Rough figures, taken from calculations and perturbed at random.

With the approximate HSE functional, the impurity segregation energy (interface minus bulk Si0.5Ge0.5) for Sn in place of Ge or Si at the interface of Si0.5Ge0.5 on Si(110) (1.19×10¹⁴ per cm²) (remark: the alloy is an ordered stand-in) works out to about -0.11 eV.
The approximate r²SCAN prediction for the E_b for (Mg_Si-Mg_Si)¹⁻ from Mg_Si¹⁻ + Mg_Si⁰ (energy cost of separating the pair) of a defect pair of Si-site Mg and Si-site Mg in 4H-silicon carbide (remark: Mg_Si–Mg_Si can rearrange into a lower defect) is about 0.20 eV.
The predicted E_b for (V_Te-H_i)¹⁺ from V_Te⁰ + H_i¹⁺ (energy cost of separating the pair) for a vacancy of Te next to interstitial H in ZnTe (F-43m) (remark: v_Te–H_i can rearrange into a lower defect; v_Te can rearrange into a lower defect), using approximate HSE, is 1.67 eV.
Turning to 1L-WS2 supported on Zr(10-10), the approximate r2SCAN+rVV10 unrelaxed interfacial cleavage energy amounts to about 1.82 J m-2.
The entry for Si migration by the vacancy mechanism in Ti (P63/mmc, hcp, on Ti's site, paired with a vacancy of Ti) records the approximate r²SCAN 3D migration energy E_m (upper bound) as 1.6 eV.
